Output of a DFT surrogate (not calculations).

- non-crystalline B-doped Nb$_{2}$O$_{5}$ (6 cation % B): ML-r2SCAN with HSE06's shift (remark: a learned potential made the glass; this method failed a lab check) predicted Tauc band gap 4.15 eV
- amorphous Al75Si19Nb6 oxide: ML-r2SCAN with HSE06's shift (remark: a learned potential made the glass; this method failed a lab check) predicted Tauc band gap 4.67 eV